Estimates, from a fitted model

# ML-estimated enthalpy of formation [eV/atom]; ML-estimated elastic modulus E [GPa]; ML-estimated Debye characteristic temperature [K]; ML-estimated heat conductivity [W/(cm K)]; ML-estimated bulk modulus [GPa]
Ni3Sb4, -0.26 130 279 0.341 106
CoSi3, -0.19 210 600 0.216 139
Mg2Si10Sr (space group Cmcm, orthorhombic), -0.10 110 483 0.103 74
GeTa, -0.33 230 323 0.131 185
F16H11K5, -2.1 24 289 0.0207 18.4
H4Mn2O6Rb2Sn, -1.6 50 294 0.0126 38.0
KMnPH12S10, -0.46 19 249 0.0122 15.8
Cl6Cs2LiTi (space group Fm-3m, cubic), -2.2 26 193 0.0064 19.4
FNi3, -0.67 170 425 0.51 166
HOPr, -2.4 130 380 0.0315 96
SbZr, -0.9 140 300 0.104 95
BrHoO, -3.3 69 234 0.0344 46.6
Ni2FeGeSe4, -0.38 72 244 0.0188 63
S6SbSi2Tl, -0.62 32 202 0.0083 21.9
CsMnS4, -0.8 21 176 0.0125 15.9
Cs3Ce0.5Sb1.5Br9, -1.5 17 124 0.00287 12.8